Estimated by a model fitted to DFT

{"compound": "Ta2Ni(211) (I4/mcm) grown on Ir2P(100) (Fm-3m)", "method": "ML-r2SCAN+rVV10", "W_sep [J/m2]": 6.8}
{"compound": "Pm-3m ThRh3(100) on R-3m RbDyO2(0001)", "method": "ML-r2SCAN+rVV10", "remark": "this method failed a lab check: work of separation", "W_sep [J/m2]": 0.5}
{"compound": "AlSb(110) (F-43m) grown on RbSmO2(10-14) (R-3m)", "method": "ML-r2SCAN+rVV10", "W_sep [J/m2]": 0.7}
{"compound": "AuSn(10-11) (P63/mmc) grown on Ni2In3(01-11) (P-3m1)", "method": "ML-r2SCAN+rVV10", "W_sep [J/m2]": 2.2}
{"compound": "GaN(11-20) (P63mc) grown on AgAuF4(100) (I4/mcm)", "method": "ML-r2SCAN+rVV10", "W_sep [J/m2]": 1.8}
{"compound": "I4/mmm ZrAl3(001) on Pnnm NiSb2(010)", "method": "ML-r2SCAN+rVV10", "W_sep [J/m2]": 2.1}
{"compound": "Os(0001)/Ta2O5(111)", "method": "ML-r2SCAN+rVV10", "remark": "this method failed a lab check: a work of adhesion's change between two substrates", "W_sep [J/m2]": 1.5}
{"compound": "PbClF(001) (P4/nmm) grown on InGaAs2(001) (P-4m2) [zincblende (100)]", "method": "ML-r2SCAN+rVV10", "W_sep [J/m2]": 0.5}
{"compound": "SrMg(111) (Pm-3m) grown on Ta6S(001) (C2/c)", "method": "ML-r2SCAN+rVV10", "W_sep [J/m2]": 2.4}
{"compound": "TiC(100) (Fm-3m) grown on TiPtSn(110) (F-43m)", "method": "ML-r2SCAN+rVV10", "remark": "this method failed a lab check: work of separation", "W_sep [J/m2]": 2.3}
{"compound": "Sr(10-11) (P63/mmc) grown on Mg3NF3(100) (Pm-3m)", "method": "ML-r2SCAN+rVV10", "remark": "this method failed a lab check: work of separation", "W_sep [J/m2]": 0.6}
{"compound": "Pm-3m CoGa(110) on P-3m1 PtTe2(0001)", "method": "ML-r2SCAN+rVV10", "W_sep [J/m2]": 1.1}
{"compound": "Cmce CoGe2(201) on C2/c Ba2ZnO3(001)", "method": "ML-r2SCAN+rVV10", "remark": "this method failed a lab check: work of separation", "W_sep [J/m2]": 1.1}
{"compound": "Nb3S4(10-10) (P63/m) grown on HfSiS(001) (P4/nmm)", "method": "ML-r2SCAN+rVV10", "W_sep [J/m2]": 1.1}
{"compound": "P6/mmm AlB2(0001) on Fm-3m NaCl(100)", "method": "ML-r2SCAN+rVV10", "remark": "this method failed a lab check: work of separation", "W_sep [J/m2]": 0.3}
{"compound": "I4/mcm Ni2B(101) on Pm-3m SrTiO3(110)", "method": "ML-r2SCAN+rVV10", "remark": "this method failed a lab check: work of separation", "W_sep [J/m2]": 1.4}